1. ZnPtF6 [R-3], Ag on Zn's site, in the growth that favours it most: ML-r2SCAN with HSE06 band edges (remark: further charges may be stable) formation energy with Fermi level in mid gap 0.33 eV
2. MgSe2 [Pa-3], Br on Se's site, in the growth that favours it most: ML-r2SCAN with HSE06 band edges (remark: further charges may be stable) formation energy with Fermi level in mid gap 1.32 eV
3. tetragonal BeLiP [P4/nmm, #129], C atom occupying a P lattice site, Δμ at the growth limit of lowest defect ΔHf: ML-r2SCAN with HSE06 band edges (remark: further charges may be stable) formation energy with Fermi level in mid gap 1.55 eV
4. rhombohedral FOSm, N atom occupying an O lattice site, Δμ at the growth limit of lowest defect ΔHf: ML-r2SCAN with HSE06 band edges (remark: further charges may be stable) formation energy with Fermi level in mid gap 1.33 eV
5. monoclinic S2SeZn3 [Cc, #9], P atom occupying a S lattice site, Δμ at the growth limit of lowest defect ΔHf: ML-r2SCAN with HSE06 band edges (remark: further charges may be stable) formation energy with Fermi level in mid gap 0.42 eV
6. wurtzite-derived Mg2N3P, S atom occupying a N lattice site, Δμ at the growth limit of lowest defect ΔHf: ML-r2SCAN with HSE06 band edges (remark: further charges may be stable) formation energy with Fermi level in mid gap 3.43 eV
7. Be3ZnSe4 [Pmn21], interstitial H: an ML model of the study of a defect (r2SCAN, against HSE06's band edges) (remark: further charges may be stable) defect's formation energy in mid-gap, under the growth that favours it 2.05 eV
8. orthorhombic AgNbRb2S4 [Fddd, #70], N atom occupying a S lattice site, Δμ at the growth limit of lowest defect ΔHf: ML-r2SCAN+rVV10 with HSE06 band edges (remark: further charges may be stable) formation energy with Fermi level in mid gap 3.04 eV
9. rhombohedral SiSmTe3 [R-3, #148], Cl atom occupying a Te lattice site, Δμ at the growth limit of lowest defect ΔHf: ML-r2SCAN+rVV10 with HSE06 band edges (remark: further charges may be stable) formation energy with Fermi level in mid gap 0.89 eV
10. triclinic ordered GeSe0.75S0.25 [P-1, #2], Ni atom occupying a Ge lattice site, Δμ at the growth limit of lowest defect ΔHf: ML-r2SCAN+rVV10 with HSE06 band edges (remark: further charges may be stable) formation energy with Fermi level in mid gap 1.12 eV
11. tetragonal P4Zn [P41212, #92], N atom occupying a P lattice site, Δμ at the growth limit of lowest defect ΔHf: ML-r2SCAN with HSE06 band edges (remark: further charges may be stable) formation energy with Fermi level in mid gap 1.41 eV
12. SnGe7Te8 [R3m], Sb on Sn's site: an ML model of the study of a defect (r2SCAN+rVV10, against HSE06's band edges) (remark: further charges may be stable) defect's formation energy in mid-gap, under the growth that favours it 0.52 eV
13. orthorhombic O9SrTi4 [Pmmn, #59], F atom occupying an O lattice site, Δμ at the growth limit of lowest defect ΔHf: ML-r2SCAN with HSE06 band edges (remark: further charges may be stable) formation energy with Fermi level in mid gap -1.05 eV
14. monoclinic CdCu2GeS2Te2 [C2, #5], Pt atom occupying a Cu lattice site, Δμ at the growth limit of lowest defect ΔHf: ML-r2SCAN with HSE06 band edges (remark: further charges may be stable) formation energy with Fermi level in mid gap 2.23 eV
15. tetragonal MgP2 [P43212, #96], S atom occupying a P lattice site, Δμ at the growth limit of lowest defect ΔHf: ML-r2SCAN with HSE06 band edges (remark: further charges may be stable) formation energy with Fermi level in mid gap 2.00 eV
16. B [Pnnm], interstitial H, in the growth that favours it most: ML-r2SCAN with HSE06 band edges (remark: further charges may be stable) formation energy with Fermi level in mid gap 1.78 eV
17. monoclinic CdS3Zn2 [Cc, #9], Mg atom occupying a Zn lattice site, Δμ at the growth limit of lowest defect ΔHf: ML-r2SCAN with HSE06 band edges (remark: further charges may be stable) formation energy with Fermi level in mid gap 0.06 eV
18. SnS [Pnma], Au on Sn's site, in the growth that favours it most: ML-r2SCAN+rVV10 with HSE06 band edges (remark: further charges may be stable) formation energy with Fermi level in mid gap 0.78 eV
19. O4SiZn2-II, Bi atom occupying a Si lattice site: an ML model of the study of a defect (r2SCAN, against HSE06's band edges, with one trapped carrier's self-interaction removed) (remark: further charges may be stable) defect's formation energy in mid-gap, under the growth that favours it 2.91 eV
20. orthorhombic GeO2 [Pbca, #61], missing O atom, Δμ at the growth limit of lowest defect ΔHf: ML-r2SCAN with HSE06 band edges (remark: further charges may be stable) formation energy with Fermi level in mid gap 0.24 eV
21. schafarzikite-type MgO4Sb2, Mn atom occupying a Sb lattice site, Δμ at the growth limit of lowest defect ΔHf: ML-r2SCAN with HSE06 band edges (remark: further charges may be stable) formation energy with Fermi level in mid gap 1.50 eV
22. rhombohedral ordered Al0.5Ga0.5Si3C3N [R3m, #160], C-on-N antisite defect, Δμ at the growth limit of lowest defect ΔHf: ML-r2SCAN with HSE06 band edges (remark: further charges may be stable) formation energy with Fermi level in mid gap 0.81 eV
23. Zn2TeS [Cm], S on Te's site, in the growth that favours it most: ML-r2SCAN with HSE06 band edges (remark: further charges may be stable) formation energy with Fermi level in mid gap 0.03 eV
24. CaSnO3 [Pnma], F on O's site, in the growth that favours it most: ML-r2SCAN with HSE06 band edges (remark: further charges may be stable) formation energy with Fermi level in mid gap -0.35 eV